{"compound": "Ni4Te3S", "space_group": "Pmn21", "method": "ML-DFT-r2SCAN", "Drude plasma frequency [eV]": 2.8}
{"compound": "RhHfP", "space_group": "#62", "method": "ML-DFT-r2SCAN", "Drude plasma frequency [eV]": 1.0}
{"compound": "VSc3C3", "space_group": "#63", "method": "ML-DFT-r2SCAN", "Drude plasma frequency [eV]": 1.7}
{"compound": "LaYCo17", "space_group": "P-62c", "method": "ML-DFT-r2SCAN", "Drude plasma frequency [eV]": 3.3}
{"compound": "Y2RhPt5", "space_group": "P-3m1", "method": "ML-DFT-r2SCAN", "Drude plasma frequency [eV]": 3.6}
{"compound": "TiTa5Nb6", "space_group": "Immm", "method": "ML-DFT-r2SCAN", "Drude plasma frequency [eV]": 6.3}
{"compound": "Ga6Zr2Cu", "space_group": "#146", "method": "ML-DFT-r2SCAN", "Drude plasma frequency [eV]": 3.7}
{"compound": "PdYBaSe3", "space_group": "#11", "method": "ML-r²SCAN+rVV10", "Drude plasma frequency [eV]": 1.6}
{"compound": "HfSi3", "space_group": "Cmcm", "method": "ML-DFT-r2SCAN", "Drude plasma frequency [eV]": 4.2}
{"compound": "Pd13Mo3Fe2TiZr", "space_group": "#123", "method": "ML-DFT-r2SCAN", "Drude plasma frequency [eV]": 3.3}
{"compound": "CuRhZnSi2", "space_group": "#107", "method": "ML-DFT-r2SCAN", "Drude plasma frequency [eV]": 5.3}
{"compound": "Al3BiPtNiZr3", "space_group": "#174", "method": "ML-DFT-r2SCAN", "Drude plasma frequency [eV]": 2.3}
{"compound": "PbNi6Zr2Pr3Ce", "space_group": "#63", "method": "ML-DFT-r2SCAN", "Drude plasma frequency [eV]": 2.3}
{"compound": "ordered In2Te0.5S0.5Pt9", "space_group": "#129", "method": "ML-DFT-r2SCAN", "Drude plasma frequency [eV]": 2.7}
{"compound": "Zr2NdGe2", "space_group": "#127", "method": "ML-DFT-r2SCAN", "Drude plasma frequency [eV]": 2.5}
{"compound": "PdNi13Cu9V5", "space_group": "#65", "method": "ML-DFT-r2SCAN", "Drude plasma frequency [eV]": 2.6}
{"compound": "ZnAgY3", "space_group": "#63", "method": "ML-r²SCAN, from the Fermi surface", "average plasma frequency ωp [eV]": 2.6}
{"compound": "Co3BeB4", "space_group": "#63", "method": "ML-DFT-r2SCAN", "Drude plasma frequency [eV]": 3.2}
{"compound": "AlPd6Y12", "space_group": "#204", "method": "ML-DFT-r2SCAN", "Drude plasma frequency [eV]": 1.6}
{"compound": "Fe6MnHf2Ge3", "space_group": "#1", "method": "ML-DFT-r2SCAN", "Drude plasma frequency [eV]": 2.1}
{"compound": "Sr2Ga3In", "space_group": "Fmmm", "method": "ML-DFT-r2SCAN", "Drude plasma frequency [eV]": 3.3}
{"compound": "Ca4Rh2Ag", "space_group": "I4/mmm", "method": "ML-DFT-r2SCAN", "Drude plasma frequency [eV]": 3.5}
{"compound": "Zr5GeTeS2", "space_group": "#174", "method": "ML-DFT-r2SCAN", "Drude plasma frequency [eV]": 2.3}
{"compound": "LaAuMgAl5", "space_group": "Imm2", "method": "ML-DFT-r2SCAN", "Drude plasma frequency [eV]": 4.2}
{"compound": "TlCdAc2", "space_group": "#12", "method": "ML-r²SCAN, from the Fermi surface", "average plasma frequency ωp [eV]": 2.9}
{"compound": "CaPd8Zn4", "space_group": "I4/mmm", "method": "ML-DFT-r2SCAN", "Drude plasma frequency [eV]": 4.5}
{"compound": "TiAu2Pt", "space_group": "P42/mmc", "method": "ML-DFT-r2SCAN", "Drude plasma frequency [eV]": 3.3}
{"compound": "InZn2Ca2RhY3", "space_group": "#99", "method": "ML-DFT-r2SCAN", "Drude plasma frequency [eV]": 3.4}
{"compound": "Al4V3", "space_group": "#166", "method": "ML-DFT-r2SCAN", "Drude plasma frequency [eV]": 2.7}
{"compound": "Cu6ZnIn", "space_group": "P-6m2", "method": "ML-DFT-r2SCAN", "Drude plasma frequency [eV]": 7.8}
{"compound": "Al2Ti6C", "space_group": "#225", "method": "ML-DFT-r2SCAN", "Drude plasma frequency [eV]": 2.0}
{"compound": "PdMg4Ba", "space_group": "#4", "method": "ML-DFT-r2SCAN", "Drude plasma frequency [eV]": 3.2}